Rough figures, taken from calculations and perturbed at random.

The transition level above valence band (+3/+2) obtained with approximate r2SCAN for the N-C pair (N_O–C_O) in corundum (Al2O3) (remark: the host may rearrange around C_O–N_O(+3)) is 1.72 eV.
For Mg on Si's site next to P on C's site in 4H-SiC (P63mc), approximate r2SCAN gives the transition level above valence band (+2/+1) as -0.3 eV.
Q: What is the approximate r2SCAN transition level above valence band (0/-2) for the Si-S pair (Si_Al–S_N) in 2H-AlN (remark: at or just beyond a band edge in HSE06)? A: 5.3 eV.
The transition level above valence band (+1/0) that approximate PBE0 assigns to the Nb-F pair (Nb_Zr–F_O) in monoclinic ZrO2 (P21/c, No. 14) is about 4.21 eV.
In the case of the N-C pair (N_O–C_N) in sinoite (Si2N2O), the transition level above valence band (+1/0) from approximate r2SCAN is 0.2 eV.
Note that the approximate r2SCAN transition level above valence band (0/-1) for the Sc-Nb pair (Sc_Zr–Nb_Zr) in monoclinic ZrO2 is 3.28 eV.
According to approximate HSE06, the transition level above valence band (+1/-1) for N on P's site next to a vacancy of P in zinc-blende GaP (F-43m) (remark: N_P–v_P can rearrange into a lower defect) equals about 1.22 eV.
In this work, the transition level above valence band (0/-1) for the Si-Li pair (Si_Al–Li_Al) in wurtzite AlN at the approximate r2SCAN level is 0.54 eV.
For the transition level above valence band (0/-1) of the C-C pair (C_B–C_B) in hexagonal BN, approximate HSE06 yields about 5.43 eV.
We report the approximate r2SCAN transition level above valence band (+1/0) for the Sc-In pair (Sc_Hf–In_Hf) in monoclinic HfO2 (remark: the host may rearrange around In_Hf–Sc_Hf(+1)) as 0.39 eV.
The approximate r2SCAN prediction for the transition level above valence band (0/-1) of a missing Ga atom in wurtzite GaN (P63mc, No. 186) is 0.73 eV.
This section concerns the N-B pair (N_O–B_Si) in sinoite (Si2N2O), whose transition level above valence band (0/-1) in approximate HSE06 is 1.59 eV.
In approximate HSE06, the transition level above valence band (+1/0) associated with the Mg-Be pair (Mg_Si–Be_Si) in 4H-SiC (remark: at or just beyond a band edge in HSE06) is -0.4 eV.
